Machine-learning estimates, not calculations

When hexagonal BeO(10-10) on top of orthorhombic GeS(100) is calculated with surrogate r2SCAN+rVV10, the ideal work of separation (W_sep) is 0.5 J m⁻².

When tetragonal K2MgH4(001) on top of tetragonal BaCu2O2(001) is calculated with surrogate r2SCAN+rVV10, the ideal work of separation (W_sep) is 1.2 J m⁻².

We ran surrogate r2SCAN+rVV10 on tetragonal SnO2(110) on top of trigonal CaMg2N2(0001) and found that its ideal work of separation (W_sep) is 1.4 J m⁻².

We ran surrogate r2SCAN+rVV10 on Zr(0001) on LaGaO3(120) (orthorhombic perovskite structure) (remark: this method failed a lab check: a work of adhesion's change between two substrates) and found that its separation work is 2.9 J m⁻².